Estimates from a network trained on simulations for known or invented materials.

Task: estimate the ML-r2SCAN+rVV10 result for a Ni(100) contact to 1L PtS2.
Answer: work of adhesion W_adh for rigid separation 2.1 J/m2